ML-r²SCAN+rVV10 predicts that C14H12Cl2N6O2S [P-1, #2] has an electron band mass of 8.4 m_e.